Surrogate-model predictions

When P31c Ge3N4(10-10) on Fm-3m SrF2(110) is calculated with ML-r2SCAN+rVV10, the work of separation is 1.2 J/m2.
We ran ML-r2SCAN+rVV10 on Cu3Au-type PaIr3 (100) on cubic CdSe (100) (remark: this method failed a lab check: work of separation) and found that its work of separation is 2.1 J/m2.
We ran ML-r2SCAN+rVV10 on fcc Ag (100) on InSe (0001) (P6_3/mmc) (remark: this method failed a lab check: work of separation) and found that its work of separation is 0.6 J/m2.
We ran ML-r2SCAN+rVV10 on cubic MgAu (110) on cubic CoSi (110) and found that its work of separation is 2.4 J/m2.